Rough figures, taken from calculations and perturbed at random

According to approximate HSE06, O on C's site next to Sc on Si's site in 4H-SiC (P63mc) has a transition level above valence band (+1/0) of 2.85 eV. According to approximate HSE06, the Ga–Ca complex (Ga_{Zr}–Ca_{Zr}) in monoclinic zirconium(IV) oxide (remark: the host may rearrange around Ca_Zr–Ga_Zr(+1); a lower state of Ca_Zr–Ga_Zr(+1) may be missing; the host may rearrange around Ca_Zr–Ga_Zr(0)) has a transition level above valence band (+1/0) of 0.78 eV. According to approximate HSE06, the vacancy–Zn complex (V_{Al}–Zn_{Al}) in wurtzite aluminium nitride (remark: Zn_Al–v_Al can rearrange into a lower defect) has a transition level above valence band (-1/-2) of 2.13 eV. At the approximate HSE06 level, the vacancy–Si complex (V_{La}–Si_{Al}) in rhombohedral perovskite lanthanum aluminium oxide (remark: the host may rearrange around Si_Al–v_La(0)) shows a transition level above valence band (0/-1) of 0.21 eV. According to approximate HSE06, the vacancy–N complex (V_{Al}–N_{O}) in theta-aluminum(III) oxide (remark: N_O–v_Al(-3) may not be converged; N_O–v_Al can rearrange into a lower defect) has a transition level above valence band (-2/-3) of 3.74 eV. According to approximate HSE06, the vacancy–Sn complex (V_{Ga}–Sn_{Ga}) in β-gallium sesquioxide (remark: Sn_Ga–v_Ga(+2) can rearrange into a lower defect; the host may rearrange around Sn_Ga–v_Ga(+2); Sn_Ga–v_Ga can rearrange into a lower defect) has a transition level above valence band (+2/0) of 1.17 eV. According to approximate HSE06, the H–vacancy complex (Hᵢ–V_{Hf}) in ferroelectric orthorhombic hafnium(IV) oxide has a transition level above valence band (-1/-3) of 1.53 eV. According to approximate HSE06, the H–vacancy complex (Hᵢ–V_{Zn}) in cubic zinc telluride (remark: v_Zn–H_i(-3) is lower with its parts further apart) has a transition level above valence band (-1/-3) of 2.31 eV. At the approximate HSE06 level, the Ge–Al complex (Ge_{Y}–Al_{Y}) in C-type yttrium sesquioxide (remark: some electrons of Al_Y–Ge_Y(-3) may be the host's own; some electrons of Al_Y–Ge_Y(-5) may be the host's own; Al_Y–Ge_Y(-5) may not be converged) shows a transition level above valence band (-3/-5) of 5.73 eV. At the approximate HSE06 level, a defect pair of the vanadium interstitial and an Au substitutional in diamond cubic elemental silicon (Fd3̄m) shows a transition level above valence band (+2/+1) of -0.15 eV. According to approximate HSE06, the P–Bi complex (P_{Ge}–Bi_{Ge}) in diamond-cubic germanium has a transition level above valence band (+2/0) of 0.3 eV. According to approximate HSE06, Na on Mg's site next to Na on Mg's site in MgO (Fm-3m) has a transition level above valence band (0/-1) of 0.44 eV. According to approximate HSE06, C on Ga's site next to C on N's site in wurtzite GaN (P63mc) (remark: the host may rearrange around C_Ga–C_N(+3)) has a transition level above valence band (+3/+1) of 0.27 eV. According to approximate HSE06, the Zn–Zn complex (Zn_{Sn}–Zn_{Sn}) in rutile tin(IV) oxide (P4₂/mnm) (remark: the host may rearrange around Zn_Sn–Zn_Sn(-1); the host may rearrange around Zn_Sn–Zn_Sn(-2)) has a transition level above valence band (-1/-2) of 1.25 eV. At the approximate HSE06 level, the P–Mg complex (P_{C}–Mg_{C}) in diamond (carbon) shows a transition level above valence band (0/-1) of 3.32 eV. At the approximate HSE06 level, the Si–Al complex (Si_{Hf}–Al_{Hf}) in hafnium zirconate (HfZrO₄) (Pc) (atomically ordered alloy) shows a transition level above valence band (0/-1) of 1.12 eV.